Properties predicted by machine learning for known or invented materials (not first-principles results):

## Hf$_{3}$Ni$_{4}$Bi$_{2}$Sb$_{2}$ (space group I$\bar{4}$2m, No. 121)
ML-DFT-r2SCAN results
static permittivity: 22.4

## Ta4Al4Fe3Ni (space group P-31m), neutral Ta vacancy, Ta-rich
ML-DFT-r2SCAN results
defect formation energy: 3.10 eV

## Fr$_{4}$Sr$_{2}$SnP$_{4}$ (space group Cc, No. 9)
ML-r2SCAN+rVV10 results
estimated band gap: 0.97 eV

## KPaAs2 (space group R-3m), Pa migration by the vacancy mechanism, charge: 2, path: the easiest
ML-r2SCAN on a learned potential's paths results
migration barrier: 1.96 eV

## PtCoO$_{2}$(11$\bar{2}$0)/BAs(110) stack
ML-r2SCAN+rVV10 with HSE06 band edges results
remark: this method failed a lab check
electron barrier: 1.34 eV

## C$_{2}$NiSn$_{6}$ (space group Cmmm, No. 65)
ML-DFT-r2SCAN results
bulk modulus: 71 GPa

## V$_{2}$Mn$_{4}$Al$_{3}$C$_{3}$ (space group C2/c, No. 15)
ML-DFT-r2SCAN results
energy of formation: -0.31 eV/atom

## ZnSnN$_{2}$ (0 1 0) surface (space group Pna2$_{1}$, No. 33)
ML-DFT-r2SCAN results
adsorption energy of Cl by r2SCAN: -0.57 eV